ML estimates (not simulated directly).

ML-r²SCAN+rVV10 with HSE06 band edges predicts that P63mc ZnO(11-20) on Pnma GeSe(100) has a valence offset (film less substrate) of -1.99 eV.

ML-r²SCAN with HSE06's shift predicts that amorphous Hg38Se53S9 (remark: a learned potential made the glass; this method failed a lab check) has a predicted Tauc gap of 1.14 eV.

ML-r²SCAN with HSE06 band edges gives chlorine substituting for oxygen in Zn2SiO4 (space group Pnma) (growth conditions most conducive to defect formation) (remark: further charges may be stable) a formation energy with Fermi level in mid gap of 0.71 eV.

ML-GW (G0W0 from HSE06) predicts that Na2Sr4AlSbO9 (space group I4mm) has a predicted band gap of 5.08 eV.

ML-r²SCAN+rVV10 gives ZnAl2SiAs4 (space group I-4) a shear modulus of 46.6 GPa.

ML-r²SCAN+rVV10 gives Pd(111) on rhombohedral MoB2-structured MoB2(01−12) (remark: this method failed a lab check) a work of separation of 3.98 J/m².

ML-r²SCAN+rVV10 gives BaScAlTe4 (space group I-4) a hole mass of 0.95 m_e.

ML-r²SCAN with HSE06 band edges gives a SrSi contact to Ge(110) (remark: this method failed a lab check) an electron barrier of 0.59 eV.

ML-r²SCAN+rVV10 with HSE06 band edges gives a magnesium-site vacancy in Mg3P2O (space group Pbam) (growth conditions most conducive to defect formation) (remark: further charges may be stable) a formation energy with Fermi level in mid gap of 1.29 eV.

ML-r²SCAN gives Ag5CoZn4 (space group P4/mmm) a plasma frequency of 6.81 eV.

ML-r²SCAN gives amorphous HfSiO4 with a WZr metal gate (remark: a learned potential made the glass) a unrelaxed work of separation of 2.44 J/m².

ML-r²SCAN+rVV10 predicts that glassy Ga28Ge8Te58Se6 (remark: a learned potential made the glass) has a Young's modulus of 26.2 GPa.

ML-HSE predicts that a native nitrogen interstitial in SrBe2N2 (space group Cc) (remark: further charges may be stable) has a transition level above valence band (0/-1) of 1.69 eV.

ML-r²SCAN gives Sc2W4O15 (space group P21/c) (remark: without LO-TO splitting) a top optical phonon of 1046 cm⁻¹.

ML-r²SCAN gives the (112) surface of La3Zn4Ga4 (space group Immm) a work function of 3.57 eV.

ML-HSE06+SOC predicts that the junction between GaSb and In0.375Ga0.625N, coherently strained to (0001)-oriented AlN (remark: this method failed a lab check) has an electron barrier from the first layer into the second of -0.52 eV.